KTa0.5Sb0.5O3/Y0.5Bi0.5ScO3 on SrTiO3(001) by an ML model of a dielectric-dependent hybrid+SOC (remark: this method failed a lab check) => Ev(KTa₀.₅Sb₀.₅O₃) - Ev(Y₀.₅Bi₀.₅ScO₃) -1.6 eV
junction between Ba₀.₅Ca₀.₅TiO₃ and KNbO₃ (substrate: NaNbO₃(001)) by an ML model of a dielectric-dependent hybrid+SOC (remark: this method failed a lab check) => Ev(Ba₀.₅Ca₀.₅TiO₃) - Ev(KNbO₃) 0.3 eV
junction between LaGaO₃ and PbTiO₃ (substrate: KTaO₃(001)) by an ML model of a dielectric-dependent hybrid+SOC (remark: this method failed a lab check) => Ev(LaGaO₃) - Ev(PbTiO₃) -1.1 eV
junction between LaScO₃ and SrGeO₃ (substrate: La₀.₅Bi₀.₅ScO₃(001)) by an ML model of a dielectric-dependent hybrid+SOC (remark: this method failed a lab check) => Ev(LaScO₃) - Ev(SrGeO₃) -0.2 eV
junction between β-(Al₀.₇₅Ga₀.₂₅)₂O₃ and β-AlGaO₃ (substrate: β-Al₀.₅Ga₁.₅O₃(001)) by an ML model of a dielectric-dependent hybrid+SOC (remark: this method failed a lab check) => Ev(β-Al₁.₅Ga₀.₅O₃) - Ev(β-AlGaO₃) -0.2 eV
junction between β-(In₀.₁₂₅Ga₀.₈₇₅)₂O₃ and β-(Al₀.₆₂₅Ga₀.₃₇₅)₂O₃ (substrate: β-Al₀.₂₅In₀.₂₅Ga₁.₅O₃(001)) by an ML model of a dielectric-dependent hybrid+SOC (remark: this method failed a lab check) => Ev(β-In₀.₂₅Ga₁.₇₅O₃) - Ev(β-Al₁.₂₅Ga₀.₇₅O₃) 0.2 eV
junction between LaAlO₃ and LaScO₃ (substrate: BaTiO₃(001)) by an ML model of a dielectric-dependent hybrid+SOC (remark: this method failed a lab check) => Ev(LaAlO₃) - Ev(LaScO₃) 0.1 eV
junction between β-(Al₀.₂₅Ga₀.₇₅)₂O₃ and β-Al₀.₇₅In₀.₅Ga₀.₇₅O₃ (substrate: β-Al₀.₂₅In₀.₂₅Ga₁.₅O₃(−201)) by an ML model of a dielectric-dependent hybrid+SOC (remark: this method failed a lab check) => Ev(β-Al₀.₅Ga₁.₅O₃) - Ev(β-Al₀.₇₅In₀.₅Ga₀.₇₅O₃) -0.2 eV
junction between K₀.₅Ag₀.₅TaO₃ and CaZr₀.₇₅Hf₀.₂₅O₃ (substrate: SrTiO₃(001)) by an ML model of a dielectric-dependent hybrid+SOC (remark: this method failed a lab check) => Ev(K₀.₅Ag₀.₅TaO₃) - Ev(CaZr₀.₇₅Hf₀.₂₅O₃) 0.6 eV
Ba0.5Pb0.5TiO3/NaSbO3 on NaSbO3(001) by an ML model of a dielectric-dependent hybrid+SOC (remark: this method failed a lab check) => Ev(Ba₀.₅Pb₀.₅TiO₃) - Ev(NaSbO₃) 2.1 eV
junction between SrHf₀.₅Ti₀.₅O₃ and NaNbO₃ (substrate: PrScO₃(001)) by an ML model of a dielectric-dependent hybrid+SOC (remark: this method failed a lab check) => Ev(SrHf₀.₅Ti₀.₅O₃) - Ev(NaNbO₃) -0.3 eV
junction between β-Al₀.₅In₀.₂₅Ga₁.₂₅O₃ and β-(Al₀.₇₅In₀.₂₅)₂O₃ (substrate: β-AlGaO₃(−201)) by an ML model of a dielectric-dependent hybrid+SOC (remark: this method failed a lab check) => Ev(β-Al₀.₅In₀.₂₅Ga₁.₂₅O₃) - Ev(β-Al₁.₅In₀.₅O₃) 0.2 eV